# Neural-network predictions for possibly hypothetical materials

Compound, Space group, Case, Theory, Remark, Result
orthorhombic BaCaCdP2, Cmc21, -, ML-r2SCAN+rVV10, without LO-TO splitting, ω_max(Γ) 290 1/cm
amorphous Zn49Sb41In6P4 oxide, -, -, ML-r2SCAN+rVV10, a learned potential made the glass, energy of formation -1.66 eV/atom
chalcopyrite MgGeSb2, -, Tc-for-Ge substitution, "an ML model of the study of a defect (r2SCAN+rVV10, against HSE06's band edges)", further charges may be stable, ΔEf of the defect at midgap under optimal growth conditions for its formation 2.41 eV
monoclinic ZrPdC2, Pm, -, "an ML model of the bands' velocities (r2SCAN, with PBEsol's spin-orbit correction)", -, plasma energy ħω_p (r2SCAN) 3.29 eV
"non-crystalline SiO2–B2O3–TiO2–Al2O3 (48.4 mol% SiO2, 16.6 mol% B2O3, 24.2 mol% TiO2, 10.8 mol% Al2O3)", -, -, ML-r2SCAN with HSE06's shift, a learned potential made the glass; this method failed a lab check, predicted E_Tauc 4.65 eV
"non-crystalline ZrO2–La2O3–TiO2–SiO2 (72.7 mol% ZrO2, 7 mol% La2O3, 10.7 mol% TiO2, 9.6 mol% SiO2)", -, -, ML-r2SCAN with HSE06's shift, a learned potential made the glass; this method failed a lab check, predicted E_Tauc 4.65 eV
LaInO3–YLuO3 heterointerface grown on SrZr0.25Hf0.75O3(001), -, -, an ML model of a dielectric-dependent hybrid + SOC, this method failed a lab check, band offset VBM(LaInO3) − VBM(YLuO3) -0.22 eV
monoclinic FeIrSb6, C2/m, "neutral vacant Sb site, Sb-rich", ML-r2SCAN meta-GGA, -, formation enthalpy 2.49 eV
monolayer WSi2N4 on TiTe2, -, -, ML-r2SCAN+rVV10, -, energy per unit area to separate the interface into unrelaxed slabs 0.28 J/m²
TcTe2 homobilayer, -, -, ML-r2SCAN+rVV10, this method failed a lab check, separation energy per unit area 0.329 J/m²
Pm-3m LaCd(110) on a Fddd Sc2Se3(001) substrate, -, -, ML-r2SCAN+rVV10, this method failed a lab check, work of separation per unit area 1.45 J/m²
"non-crystalline ZnO–WO3–Ga2O3 (66.7 mol% ZnO, 25.8 mol% WO3, 7.5 mol% Ga2O3)", -, -, ML-r2SCAN+rVV10, a learned potential made the glass, energy of formation -1.88 eV/atom
"P42/mnm SnO2(110) on an I4122 CdAs2(100) substrate, fit 2", -, -, ML-r2SCAN+rVV10, this method failed a lab check, work of separation per unit area 1.05 J/m²
trigonal La12Y4Ir3Pd15, P3, "neutral vacant Ir site, Ir-rich", ML-r2SCAN meta-GGA, -, formation enthalpy 1.23 eV
rhombohedral KBrO3, R3m, -, ML-r2SCAN meta-GGA, -, conduction-band effective mass 0.80 mₑ
tetragonal FeNiTa2, P4/mmm, -, ML-r2SCAN meta-GGA, -, shear modulus G 66 GPa